a GaAs/InxAl1−xP (x = 0.8125) heterostructure on In0.625Al0.375As(001) was studied in ML-HSE06 + SOC (remark: this method failed a lab check), where its conduction band lineup (In0.8125Al0.1875P measured from GaAs) equals 0.37 eV.
a Si1−xGex (x = 0.75)/Si0.25Ge0.65625Sn0.09375 heterostructure on Si0.90625Sn0.09375(001) was studied in ML-HSE06 + SOC (remark: this method failed a lab check), where its conduction band lineup (Si0.25Ge0.65625Sn0.09375 measured from Si0.25Ge0.75) equals -0.04 eV.
The (10-12) facet of Ga3Se7W2 (space group P-6, hexagonal) (from the bulk band edges) was studied in ML-DFT-HSE06, where its VBM depth below vacuum equals 5.45 eV.
Within ML-r²SCAN+U, BiCoLuNiO12Rh4 (space group P4/mmm, tetragonal) (remark: without LO-TO splitting) is found to have an ω_max(Γ) of 662 cm⁻¹.
Within ML-r²SCAN+rVV10, the (100) surface of Y7ScAl2Ag2S16 (space group P-1) is found to have a VBM depth below vacuum of 5.72 eV.
Within ML-DFT-r2SCAN, N-terminated diamond (111) contacted by PdPb2 is found to have a specific interfacial energy of 3.89 J m-2.
Co60W25P15 amorphous alloy (at.%) was studied in ML-DFT-r2SCAN (remark: a learned potential made the glass), where its density (d) equals 11.95 g/cc.
A N-for-O substitution in Au3LiO2 (space group R-3m, rhombohedral) was studied in ML-r²SCAN with HSE06 band edges (remark: further charges may be stable), where its (+/0) defect level above the top of the valence band equals 0.07 eV.
a-(ZnO)0.62(In2O3)0.203(Ga2O3)0.063(SnO2)0.114 was studied in ML-DFT-r2SCAN (remark: a learned potential made the glass), where its static dielectric constant ε_0 equals 14.4.
Within ML-r²SCAN+D3, amorphous Ge25Si8Te46Se21 (remark: a learned potential made the glass) is found to have a ΔE_form of -0.04 eV/atom.
a LaMg2 (110)/cubic C (110) Schottky contact, lattice match 4 was studied in ML-r²SCAN+rVV10 with HSE06 band edges (remark: this method failed a lab check), where its Schottky barrier Φ_n equals 4.18 eV.
The (0001) surface of Y2Fe3Ga (space group P63/mmc) was studied in ML-RPBE, where its OH adsorption energy (RPBE) equals -1.52 eV.
R-3c IrF3(01-12) on F-43m BeSe(110) was studied in ML-r²SCAN+rVV10 with HSE06 band edges, where its valence band lineup (IrF3 measured from BeSe) equals -0.13 eV.
Within ML-DFT-r2SCAN, InGaAs2 (110) contacted by SrVO3 is found to have a specific interfacial energy of 0.03 J m-2.
CaHf3O26PtW6 (space group P-1, triclinic) was studied in ML-DFT-r2SCAN, where its compression modulus equals 40.9 GPa.
the interface between Ca (111) and sinoite-structured Si2N2O (010) was studied in ML-r²SCAN+rVV10 (remark: this method failed a lab check), where its ideal work of separation equals 2.56 J m-2.